Estimates, from a fitted model

Columns: ML-estimated melting temperature [K]; ML-estimated bulk modulus [GPa]
BrErS: 1582 26.2
ScNiC$_2$: 1808 177
K$_2$HgS$_2$: 920 20.9
CsCd$_2$Br$_3$: 694 15.3
K$_9$BiSe$_6$: 1065 18.9
BePt: 2059 229
Sc2Ge2O7: 1873 159
K3La2: 657 8.0
TbGa$_5$Fe: 1250 93
Nd$_3$ScSb$_4$O$_{16}$: 1910 150
Cs3SmCl6: 1111 15.3
Gd26Sn9Ir8: 1556 69
Ge$_2$Rh$_3$SSe: 1263 127
Cl$_5$In (#12): 330 9.7
Ga$_4$Ni$_9$: 1301 177
Al$_2$Rh: 1669 149